Estimates for ideal, clean interfaces

crystal, method, remark, work of separation [J/m²]
tetragonal Ti₅Si₄(001)/pyrite-type PdSb₂(100) stack, ML-r2SCAN+rVV10, -, 2.51
CaFe2O4-type SrIn₂O₄(100)/cubic BAs(111)B stack, ML-r2SCAN+rVV10, -, 2.1
cubic AuZn(100)/hexagonal GaN(101̄0) stack, ML-r2SCAN+rVV10, this method failed a lab check: work of separation, 2.27
tetragonal MnIr(110)/rhombohedral Ga₂O₃(101̄1) stack, ML-r2SCAN+rVV10, this method failed a lab check: work of separation, 2.17
orthorhombic MoP₂(010)/tetragonal MoO₂(001) stack, ML-r2SCAN+rVV10, -, 1.45
orthorhombic IrGe(001)/rhombohedral CdCN₂(112̄0) stack, ML-r2SCAN+rVV10, this method failed a lab check: work of separation, 1.14
AlB2-type YSi₂(101̄1)/AlB2-type YbSi₂(101̄1) stack, ML-r2SCAN+rVV10, -, 1.71
I-43d Y2C3(110) on Fm-3m PbF2(110), ML-r2SCAN+rVV10, this method failed a lab check: work of separation, 2.43
cubic LaMg₂(111)/orthorhombic W₂C(101) stack, ML-r2SCAN+rVV10, -, 3.32
P4mm PbTiO3(100) on Fm-3m CsF(100), ML-r2SCAN+rVV10, -, 0.59
orthorhombic IrSi(101)/AuCu3-type TmIn₃(100) stack, ML-r2SCAN+rVV10, -, 2.59
TiO₂(110) [P4₂/mnm]/cubic Li₂Te(110) stack, ML-r2SCAN+rVV10, -, 0.95
tetragonal Co₂B(110)/CsCl-type HoHg(110) stack, ML-r2SCAN+rVV10, -, 3.38
hexagonal BaAg₅(0001)/fcc Au(111) stack, ML-r2SCAN+rVV10, -, 2.22
tetragonal NbP(001)/orthorhombic CrB(111) stack, ML-r2SCAN+rVV10, -, 4.74
cubic SrF₂(110)/cubic CsPbCl₃(110) stack, ML-r2SCAN+rVV10, -, 0.39
Cmcm Pd3S(001) on P63/mmc Ti2AlC(0001), ML-r2SCAN+rVV10, -, 4.42
hexagonal AlN(101̄0)/monoclinic GdNbO₄(110) stack, ML-r2SCAN+rVV10, -, 1.93
Fe(110) on Nb2O5(111) (B-type pentoxide structure), ML-r2SCAN+rVV10, this method failed a lab check: a work of adhesion's change between two substrates, 1.61
fluorite-type DyH₂(110)/cubic RbCl(110) stack, ML-r2SCAN+rVV10, this method failed a lab check: work of separation, 0.39
Pt3Sn(111) on AlF3(11−20) (rhombohedral trifluoride structure), ML-r2SCAN+rVV10, this method failed a lab check: a work of adhesion's change between two substrates, 0.33
I4/mcm W5Si3(110) on C2/m MgV2O6(10-1), ML-r2SCAN+rVV10, this method failed a lab check: work of separation, 2.38
hexagonal TiSe(101̄0)/tetragonal WSi₂(001) stack, ML-r2SCAN+rVV10, -, 1.49
cubic BaMoO₃(100)/monoclinic Pt₃Si(110) stack, ML-r2SCAN+rVV10, -, 1.91